Predictions of a model fitted to DFT for materials that may not exist (not first-principles results)

When AgBr<sub>6</sub>Os in C2/m is calculated with ML-HSE06, the predicted band gap is 0.88 eV.